A fitted model's guesses for materials that may not exist (not calculations).

Sc₄RhCe₂S (space group P6̄m2) was studied in ML-DFT-r2SCAN, where its least unscreened plasma energy over polarisations equals 1.28 eV. Within ML-r2SCAN shifted to the HSE06 gap, Rb3Nb(O2)4 (space group I-42m) is found to have a predicted onset above band gap of 0.250 eV. Within ML-DFT-r2SCAN, In₁₀Sn₆Pd₅ (space group P2₁/c) is found to have a mean sound speed of 1.88 km/s. Within ML-r2SCAN+rVV10, the ZnV₂O₆(001) [C2/m]/CaZnF₄(101) [I4₁/a] interface is found to have an interface dipole of 0.01 eV. Within ML-r2SCAN+rVV10, ErAlS3 (space group Ama2) is found to have a hole mass (along c) of 2.10 m_e. Within ML-DFT-r2SCAN, MgBe₂Te₃ (space group Cc) is found to have a size of hydrostatic d of 0.23 pC/N. Within ML-r2SCAN shifted to the HSE06 gap, NaRhSe₂ (space group I4/mcm) is found to have a birefringence at long wavelengths of 0.64. the GaN(101̄0) [P6₃mc]/IrF₃(011̄2) [R3̄c] interface was studied in ML-r2SCAN+rVV10, where its shortest distance across equals 1.94 Å. Within ML-r2SCAN, against HSE06's band edges, interstitial Zn in Ca6Sn2O (space group Fm-3m) is found to have a defect's deepest level, from the nearer band edge of 0.182 eV. Within ML-DFT-r2SCAN, Ca₈Pt₂Ga (space group C2/m) is found to have a reflectance (650 nm) of 61.8 %. NdNb₃Te₇ (space group P1̄) was studied in ML-r2SCAN+rVV10, where its states at the Fermi level equals 0.325 per eV per atom. Within ML-r2SCAN+rVV10 and r2SCAN, Rb₂TeBr₆ (rubidium hexabromotellurate) (space group P4/mnc) is found to have a highest polar longitudinal frequency of 222 cm-1. Within ML-DFT-r2SCAN, CsClF2 (space group R-3) is found to have a distance to the next conduction band of 0.75 eV. Within ML-r2SCAN+U shifted to the HSE06 gap, Mg₅Mn₂(PO₄)₄(OI)₂ (space group P1̄) is found to have a birefringence at 589 nm of 0.069. Within ML-r2SCAN and HSE06, MgHfF₆ (space group C2/m) is found to have a highest polar longitudinal frequency of 677 cm-1. Ca₂SnSe₃ (space group Immm) was studied in ML-r2SCAN+rVV10, where its bulk over shear modulus equals 1.66.